* trigonal silver indium scandium oxide Ag2InScO4 [P-3m1], Ag_In center: ML-hybrid DFT (HSE06) (remark: further charges may be stable) charge-state transition level (0/-) referenced to the VBM 1.13 eV
* orthorhombic MgGeN2 [Pna21], V_N center: ML-DD-RSH-CAM (remark: further charges may be stable) charge-state transition level (0/-) referenced to the VBM 3.96 eV